# Neural-network predictions for real and hypothetical materials

ML-HSE06 predicts that Rh3Pd2Pt4 (C2/m) has an estimated energy band gap of 0.0 eV.